According to ML-r²SCAN+rVV10, a-WO<sub>3</sub>-In<sub>2</sub>O<sub>3</sub>-SnO<sub>2</sub> (molar ratio 66.7:19:14.3) (remark: a learned potential made the glass) has a ρ of 6.24 g/cm3. According to ML-r²SCAN+rVV10, amorphous Ta71Si18Al7Ti4 oxide (remark: a learned potential made the glass) has a ρ of 6.20 g/cm3. According to ML-r²SCAN+rVV10, a-La<sub>2</sub>O<sub>3</sub>-ZrO<sub>2</sub>-HfO<sub>2</sub> (molar ratio 42.9:37.1:20) (remark: a learned potential made the glass) has a ρ of 6.47 g/cm3. At the ML-r²SCAN level, W<sub>50</sub>Fe<sub>39</sub>B<sub>11</sub> metallic glass (remark: a learned potential made the glass) shows a ρ of 14.45 g/cm3. At the ML-r²SCAN+rVV10 level, amorphous Si65Hf24Fe11 oxide (remark: a learned potential made the glass) shows a ρ of 3.97 g/cm3. At the ML-r²SCAN+rVV10 level, a-P<sub>43</sub>La<sub>34</sub>Se<sub>23</sub> (remark: a learned potential made the glass) shows a ρ of 5.24 g/cm3. According to ML-r²SCAN+rVV10, amorphous Sn67Mg29Ga4 oxide (remark: a learned potential made the glass) has a ρ of 5.83 g/cm3. According to ML-r²SCAN, Co<sub>92</sub>Ta<sub>8</sub> metallic glass (remark: a learned potential made the glass) has a ρ of 9.98 g/cm3. At the ML-r²SCAN+rVV10 level, a-Al<sub>2</sub>O<sub>3</sub>-BaO-MgO (molar ratio 50.4:30.1:19.5) (remark: a learned potential made the glass) shows a ρ of 3.64 g/cm3. At the ML-r²SCAN+rVV10 level, a-Te<sub>61</sub>W<sub>30</sub>Al<sub>9</sub> (remark: a learned potential made the glass) shows a ρ of 7.41 g/cm3. At the ML-r²SCAN+rVV10 level, a-Si<sub>0.95</sub>Y<sub>0.05</sub>O<sub>0.79</sub>N<sub>0.79</sub> (remark: a learned potential made the glass) shows a ρ of 2.88 g/cm3. According to ML-r²SCAN+rVV10, a-TeO<sub>2</sub>-Bi<sub>2</sub>O<sub>3</sub> (molar ratio 75:25) (remark: a learned potential made the glass) has a ρ of 6.80 g/cm3. According to ML-r²SCAN+rVV10, a-SnO<sub>2</sub>-SiO<sub>2</sub>-ZnO-In<sub>2</sub>O<sub>3</sub> (molar ratio 60.1:18.7:17.6:3.6) (remark: a learned potential made the glass) has a ρ of 5.72 g/cm3. According to ML-r²SCAN+rVV10, amorphous Sb47Se17Te36 (remark: a learned potential made the glass) has a ρ of 5.76 g/cm3. According to ML-r²SCAN, Mo<sub>57</sub>Ti<sub>23</sub>Hf<sub>20</sub> metallic glass (remark: a learned potential made the glass) has a ρ of 9.71 g/cm3. According to ML-r²SCAN+rVV10, amorphous Si71Fe18P11 oxide (remark: a learned potential made the glass) has a ρ of 2.54 g/cm3. According to ML-r²SCAN+rVV10, a-Y<sub>2</sub>O<sub>3</sub>-In<sub>2</sub>O<sub>3</sub>-SiO<sub>2</sub> (molar ratio 36.8:34.2:29.1) (remark: a learned potential made the glass) has a ρ of 5.44 g/cm3. At the ML-r²SCAN+rVV10 level, a-Al<sub>2</sub>O<sub>3</sub>-Y<sub>2</sub>O<sub>3</sub>-Ta<sub>2</sub>O<sub>5</sub> (molar ratio 55:32:13) (remark: a learned potential made the glass) shows a ρ of 4.79 g/cm3. At the ML-r²SCAN+rVV10 level, a-ZnO-GeO<sub>2</sub>-Ga<sub>2</sub>O<sub>3</sub>-In<sub>2</sub>O<sub>3</sub> (molar ratio 70:18.9:7.2:3.9) (remark: a learned potential made the glass) shows a ρ of 5.38 g/cm3. According to ML-r²SCAN+rVV10, amorphous Ge8Sb12Se35Te45 (remark: a learned potential made the glass) has a ρ of 5.24 g/cm3. According to ML-r²SCAN+rVV10, a-Se<sub>85</sub>Mg<sub>11</sub>Ag<sub>4</sub> (remark: a learned potential made the glass) has a ρ of 4.41 g/cm3. At the ML-r²SCAN+rVV10 level, a-Ge<sub>54</sub>Se<sub>30</sub>S<sub>16</sub> (remark: a learned potential made the glass) shows a ρ of 4.49 g/cm3. According to ML-r²SCAN+rVV10, a-Al<sub>2</sub>O<sub>3</sub>-B<sub>2</sub>O<sub>3</sub>-SiO<sub>2</sub> (molar ratio 67:11.6:21.4) (remark: a learned potential made the glass) has a ρ of 2.92 g/cm3. According to ML-r²SCAN+rVV10, amorphous In37Ge13Se50 (remark: a learned potential made the glass) has a ρ of 5.58 g/cm3. According to ML-r²SCAN+rVV10, a-Y<sub>2</sub>O<sub>3</sub>-ZrO<sub>2</sub>-SrO (molar ratio 40.8:45.1:14.1) (remark: a learned potential made the glass) has a ρ of 5.14 g/cm3. According to ML-r²SCAN, amorphous Co76B12Si12 (remark: a learned potential made the glass) has a ρ of 8.01 g/cm3. At the ML-r²SCAN level, amorphous Co40Ta49B11 (remark: a learned potential made the glass) shows a ρ of 13.82 g/cm3. According to ML-r²SCAN+rVV10, amorphous Hf74Si20Al6 oxide (remark: a learned potential made the glass) has a ρ of 7.70 g/cm3. According to ML-r²SCAN+rVV10, a-WO<sub>3</sub>-Bi<sub>2</sub>O<sub>3</sub>-Nb<sub>2</sub>O<sub>5</sub> (molar ratio 65.8:20.1:14.1) (remark: a learned potential made the glass) has a ρ of 6.14 g/cm3. At the ML-r²SCAN+rVV10 level, a-S<sub>51</sub>In<sub>29</sub>Te<sub>20</sub> (remark: a learned potential made the glass) shows a ρ of 4.72 g/cm3. At the ML-r²SCAN level, Fe<sub>81</sub>B<sub>13</sub>Sr<sub>6</sub> metallic glass (remark: a learned potential made the glass) shows a ρ of 6.81 g/cm3. According to ML-r²SCAN+rVV10, amorphous In58B42 oxide (remark: a learned potential made the glass) has a ρ of 5.33 g/cm3.